Estimates for ideal, clean interfaces

Q: What does surrogate r2SCAN+rVV10 give for I4/mcm W5Si3(110) on Cmcm InI(010) (remark: this method failed a lab check: work of separation)?
A: The work of separation is 1.18 J/m².

Task: estimate the surrogate r2SCAN+rVV10 result for CuZn(110) on a HfGeO4(001) substrate (remark: this method failed a lab check: a work of adhesion's change between two substrates).
Answer: work of separation 0.64 J/m²

Q: What does surrogate r2SCAN+rVV10 give for Tm(0001) on a Ca4As2O(001) substrate (remark: this method failed a lab check: work of separation)?
A: The work of separation is 1.23 J/m².

Q: What does surrogate r2SCAN+rVV10 give for Lu(0001) on a Hf2Ge(211) substrate?
A: The work of separation is 2.97 J/m².

Q: What does surrogate r2SCAN+rVV10 give for P42/mnm TaO2(100) on Pm-3n Nb3Ge(111)?
A: The work of separation is 2.12 J/m².

Q: What does surrogate r2SCAN+rVV10 give for Cr5B3(112) on a Cu(100) substrate?
A: The work of separation is 3.73 J/m².

Task: estimate the surrogate r2SCAN+rVV10 result for Hf(10-11) on a Hf2Te(001) substrate.
Answer: work of separation 2.34 J/m²

Task: estimate the surrogate r2SCAN+rVV10 result for ScPd3(111) on a PtSe2(0001) substrate.
Answer: work of separation 1.6 J/m²

Task: estimate the surrogate r2SCAN+rVV10 result for Al(111) on a LaGaO3(010) substrate (remark: this method failed a lab check: a work of adhesion's change between two substrates).
Answer: work of separation 2.33 J/m²

Q: What does surrogate r2SCAN+rVV10 give for Ag(100) on a MnSb(10-10) substrate?
A: The work of separation is 1.46 J/m².

Q: What does surrogate r2SCAN+rVV10 give for Rh(001) on a LaInO3(001) substrate (remark: this method failed a lab check: a work of adhesion's change between two substrates)?
A: The work of separation is 2.15 J/m².

Q: What does surrogate r2SCAN+rVV10 give for Cd(0001) on an Ag2BaS2(0001) substrate (remark: this method failed a lab check: work of separation)?
A: The work of separation is 0.93 J/m².

Q: What does surrogate r2SCAN+rVV10 give for LiPd(10-11) on a HfSiS(001) substrate?
A: The work of separation is 1.3 J/m².

Q: What does surrogate r2SCAN+rVV10 give for P63/mmc ScTe(10-13) on P-3m1 Ge2As2Te5(0001) (remark: this method failed a lab check: work of separation)?
A: The work of separation is 1.57 J/m².

Q: What does surrogate r2SCAN+rVV10 give for VNi3(001) on a ZrMo2(110) substrate?
A: The work of separation is 4.71 J/m².

Q: What does surrogate r2SCAN+rVV10 give for Hf5Ge3(10-10) on an Ir2P(110) substrate?
A: The work of separation is 4.52 J/m².

Task: estimate the surrogate r2SCAN+rVV10 result for K(110) on a BaSO4(100) substrate (remark: this method failed a lab check: a work of adhesion's change between two substrates).
Answer: work of separation 0.79 J/m²

Task: estimate the surrogate r2SCAN+rVV10 result for TmAu(111) on a HoTe(100) substrate.
Answer: work of separation 1.54 J/m²

Task: estimate the surrogate r2SCAN+rVV10 result for R-3c Ga2O3(10-11) on R-3m B6O(10-11).
Answer: work of separation 3.77 J/m²

Q: What does surrogate r2SCAN+rVV10 give for RbLaO2(0001) on a CaO2H2(0001) substrate?
A: The work of separation is 0.28 J/m².

Q: What does surrogate r2SCAN+rVV10 give for Pm-3n W(111) on Immm Rb2PtS2(011) (remark: this method failed a lab check: work of separation)?
A: The work of separation is 1.53 J/m².

Q: What does surrogate r2SCAN+rVV10 give for YB6(111) on a VNi3(112) substrate?
A: The work of separation is 3.48 J/m².

Task: estimate the surrogate r2SCAN+rVV10 result for LaCuO3(01-12) on a ZnSiAs2(100) substrate (remark: this method failed a lab check: work of separation).
Answer: work of separation 2.31 J/m²

Task: estimate the surrogate r2SCAN+rVV10 result for Pmmn RuB2(100) on Pbca ZnSb(001) (remark: this method failed a lab check: work of separation).
Answer: work of separation 1.64 J/m²